Cu alloyed with Sn (T = 700 K) by ML-r2SCAN → grain-boundary segregation free energy ΔG_seg -0.61 eV
Ba3OSi [Imma, No. 74], barium-site lanthanum, optimal growth conditions for forming the defect by ML-r²SCAN with HSE06 band edges (remark: further charges may be stable) → energy of defect formation with the Fermi level at the gap centre -0.03 eV